Estimates for ideal, clean interfaces

According to ML-predicted r2SCAN+rVV10, P63/mmc NbSe2(0001) on Immm Nb3B4(101) has an interfacial work of separation of 1.99 J m-2.